Every entry in this file is a machine-learned estimate of what the listed functional would return, not a calculated or measured result. Some random noise has been added.

The surrogate HSE06 prediction for the total binding energy (energy released on assembling the neutral cluster from isolated neutral defects) of a vacant site bordered by three Sb and one N in substitutional positions in diamond cubic Si (Fd-3m) is 7.23 eV.
Surrogate r2SCAN+rVV10 | a film of Cr(110) on MgO(001) (rock salt structure) with a sheet density of 1.3e15 boron atoms per cm² at the interface (remark: this method failed a lab check: a work of adhesion's change between two substrates) | relaxed work of adhesion | 0.66 J/m²
For the binding energy of the complex for neutral pair from neutral constituents (> 0 is attractive) for Re on Ge's site next to Zr on Ge's site in zinc-blende SiGe (F-43m, an ordered alloy), the surrogate HSE06 value is 0.45 eV.
Estimated binding energy Eb for neutral defects (energy released on pairing) for the Cl_N–Sb_N center in c-BN (surrogate HSE06): 0.1 eV.
Entry for Si(Ge)-Hf(i) in rutile germania: surrogate HSE06 complex binding energy (neutral pair from neutral constituents, positive if bound) = about 0.3 eV.
Surrogate r²SCAN puts the dopant segregation energy for a single nickel interstitial at the interface that Si(100) forms with NbB (remark: an idealized interface) at about -1.9 eV.
In the case of diamond-cubic germanium (Fd-3m, no. 227) containing one hydrogen atom in an interstitial position attached to a vacancy decorated with two Si on adjacent substitutional sites, the interstitial detachment energy (cost of moving the added interstitial far from the cluster, all species neutral) from surrogate HSE06 is 2.3 eV.
Entry for a film of Pd(001) on PtCoO2(01-12) (delafossite structure) with manganese impurities at 4.3e14 cm⁻² at the interface (remark: this method has passed no lab check, and failed one on pairs that react): surrogate r2SCAN+rVV10 relaxed work of separation (cost per unit area of detaching the film, with the impurity on the more favourable face) = 2.4 J/m².
